Machine-learning estimates, not calculations

{"compound": "W(100) (Im-3m)/tetragonal Nb4N5(100) stack", "method": "ML-estimated r²SCAN+rVV10", "work per unit area to separate the interface into two free surfaces [J m-2]": 3.98}
{"compound": "tetragonal TiAl(110)/tetragonal NbIr(101) stack", "method": "ML-estimated r²SCAN+rVV10", "work per unit area to separate the interface into two free surfaces [J m-2]": 3.92}